ML-r2SCAN+rVV10 gives CaCd7Al4As4Se8 (R3m) a predicted band gap of 1.26 eV.
ML-r2SCAN meta-GGA gives Ca3In5Bi2O13 (R-3m) a predicted band gap of 0.00 eV.
ML-r2SCAN meta-GGA predicts that MnFePt4Ga2 (P4/mmm) has a predicted band gap of 0.00 eV.
ML-r2SCAN meta-GGA gives Ti2IrCo3 (P-3m1) a predicted band gap of 0.00 eV.
ML-r2SCAN meta-GGA gives GeTc4As2 (P4_2/mnm) a predicted band gap of 0.00 eV.
ML-r2SCAN meta-GGA gives BaNi2Al2 (I4/mmm) a predicted band gap of 0.00 eV.
ML-r2SCAN+rVV10 gives Y8Sn2SbTe7 (Pm) a predicted band gap of 0.00 eV.
ML-r2SCAN meta-GGA predicts that SrTm3InCo3Ge4 (Pm) (remark: 4f levels left out) has a predicted band gap of 0.00 eV.